ML-r²SCAN with hybrid band edges predicts that 3C-SiC covered by a-In2O3 (remark: a learned potential made the glass; this method failed a lab check) has a conduction band offset (In2O3 relative to 3C-SiC) of -1.42 eV.